The following values are all machine-learning estimates of the named functional's results, rather than calculations or measurements. Some random noise has been added.

For Co(0001) deposited over Cl at a dose of 4.0e14 cm^-2 on SrO-ended cubic perovskite-type SrTiO3(001) (remark: this method failed a lab check: a work of adhesion's change between two substrates), we find the surrogate r2SCAN+rVV10 relaxed interfacial work of separation to be 0.6 J/m².
Q: What is the surrogate r2SCAN+rVV10 interfacial work of separation (both surfaces relaxed, impurity retained by the one that binds it more strongly) for the V(110)/rock salt-type HfC(110) interface with S at an areal density of 6.6 nm^-2 (remark: this method has passed no lab check, and failed one on pairs that react)? A: 3.02 J/m2.
The complex binding energy (sum of the two neutral formation energies minus that of the neutral pair) obtained with surrogate HSE06 for the Co_Si substitutional defect and the Zr interstitial in adjacent positions in the HfSiO4 lattice is 8.6 eV.
Within the surrogate r2SCAN+rVV10 approximation, the relaxed work of separation (impurity left on the energetically preferred surface) for Ir(111) bonded to Pd2Si(0001) (Fe2P structure) with C at 8.3 atoms per nm² in between (remark: this method has passed no lab check, and failed one on pairs that react) takes the value about 2.7 J/m².
For reference, the surrogate r2SCAN+rVV10 film-substrate work of separation (including relaxation, with the impurity remaining on the surface where it is more stable) for the Pd(111)/OsO2(110) (rutile structure) interface with B at a coverage of 0.40 ML (remark: this method has passed no lab check, and failed one on pairs that react) is about 2.2 J/m2.
The short answer is that the surrogate HSE06 defect-pair binding energy (all species neutral, positive for attraction) for the S monovacancy directly beside Sc on the W sublattice in WS2 (P63/mmc) is 0.7 eV.
Checked the surrogate HSE06 pairing energy (isolated neutral defects minus neutral pair, positive if bound) for substitutional Sr on the Ge site adjacent to one Ni atom in an interstitial position in SiGe (F-43m) and got 2.2 eV.
For substitutional Al placed at the Pd2B-on-Si(001) interface (remark: an idealized interface), the segregation energy at the surrogate r2SCAN level of theory is -1.8 eV.
The binding energy (drop in energy from two distant neutral defects to one neutral pair) for one O atom in an interstitial position with one B atom in an interstitial position as its nearest neighbour in SiO2, according to surrogate HSE06, is about 6.6 eV.
Surrogate HSE06 binding energy (separated minus paired, all defects neutral) for a pair of adjacent defects in quartz-type GeO2 comprising one Na atom in place of a host Ge atom and one Ti atom in an interstitial position: about 8.01 eV.
Here the defect-pair binding energy (all species neutral, positive for attraction) for Re at a site normally held by Sn and a single vanadium atom replacing Sn on neighbouring sites in rutile SnO2 is given by surrogate HSE06 as about 1.8 eV.
Going by surrogate HSE06, the complex binding energy (sum of the two neutral formation energies minus that of the neutral pair) for C occupying one O site next to Se occupying one O site in TiO2 (I41/amd) should be 1.46 eV.
Note that the surrogate HSE06 stepwise interstitial binding energy for Si (Fd-3m) containing an interstitial Ag atom attached to a complex of one vacancy and four Sn on adjoining lattice sites (remark: all defects neutral) is about 1.4 eV.
What does surrogate HSE06 give for the neutral complex binding energy of SiGe, ordered as zinc blende (the real alloy is random) containing Y substituting for Ge and interstitial Au as nearest neighbours? about 2.6 eV.
In the case of interstitial Nb directly beside interstitial Pt in SnO2 (P42/mnm), the defect binding energy (pair and separate parts all uncharged, positive means bound) from surrogate HSE06 is 1.1 eV.
